Surrogate-model predictions

When an Al$_\text{Hf}$-O$_\text{i}$ pair in ferroelectric orthorhombic HfO$_{2}$ is calculated with estimated HSE06, the E$_{bind}$ for Al$_\text{Hf}^{1-}$ + O$_\text{i}^{2-}$ -> (Al$_\text{Hf}$-O$_\text{i}$)$^{3-}$ (energy released on pairing) is 0.2 eV.